a-Si0.86Sc0.14O1.131N0.532 by an ML model of a learned potential → ρ 2.70 g/cc